Provenance: each value below was estimated by a machine-learned model emulating the named method, and none was calculated or measured. Some random noise has been added.

Next is the 1NN complex of the Li_Si substitutional defect with a single Si vacancy in SiGe, ordered as zinc blende (the real alloy is random), where surrogate HSE06 puts the pair binding energy (neutral charge states, negative if unbound) at 1.97 eV.
Within the surrogate HSE06 approximation, the neutral binding energy (referenced to the two isolated neutral defects, positive if pairing is favoured) for the N_i defect and Sr on the Si sublattice side by side in Si (Fd-3m) takes the value 2.3 eV.
At the surrogate HSE06 level, the binding energy (drop in energy from two distant neutral defects to one neutral pair) for one Be atom in place of a host Si atom next to Sb occupying one Si site in silicon is 2.0 eV.
[surrogate HSE06] The binding energy (separated minus paired, all defects neutral) for the 1NN complex of Co occupying one Si site with interstitial H in SiGe, ordered as zinc blende (the real alloy is random) is 1.97 eV.
Applied to SiGe, ordered as zinc blende (the real alloy is random) with an interstitial O atom sitting right next to one O atom in place of a host Ge atom, surrogate HSE06 gives the pairing energy (isolated neutral defects minus neutral pair, positive if bound) as 2.6 eV.
In this work, the binding energy for a substitutional Mo atom immediately neighbouring Se on a host lattice site in silicon (remark: all defects neutral) at the surrogate HSE06 level is 2.29 eV.
Note that the surrogate HSE06 binding energy (energy released when two neutral defects form a neutral pair) for Br substituting for Si and a single Mo interstitial in adjacent positions in the silicon lattice is 1.7 eV.
The surrogate HSE06 result for the incremental interstitial binding energy of the complex formed when an interstitial B atom joins the dopant-decorated vacancy AlV in germanium (remark: all defects neutral) is 4.9 eV.
If you need the cumulative binding energy for the vacancy-dopant cluster BGa2V in germanium (remark: all defects neutral), surrogate HSE06 gives 0.9 eV.
Applied to Cu occupying one Si site paired with an extra Sc atom between lattice sites at nearest-neighbour distance in SiGe, ordered as zinc blende (the real alloy is random), surrogate HSE06 gives the neutral complex binding energy as 2.48 eV.
Property: vacancy-dopant cluster binding energy (amount by which the neutral cluster lies below all its isolated neutral parts); system: a vacancy whose nearest neighbours include three Al and one Sb in germanium; surrogate HSE06 value: 2.7 eV.
For the pairwise binding energy of a single C atom replacing Ge paired with Br occupying one Ge site at nearest-neighbour distance in SiGe (F-43m) (remark: all defects neutral), surrogate HSE06 yields 1.2 eV.
At the surrogate HSE06 level, the neutral-state binding energy for interstitial W with substitutional Zr on the Ge site as its nearest neighbour in SiGe, ordered as zinc blende (the real alloy is random) is 1.16 eV.
For a system consisting of the Zn_Si substitutional defect and substitutional Bi in adjacent positions in the silicon lattice, the surrogate HSE06 association energy (energy released on pairing, with all species neutral) is 1.8 eV.
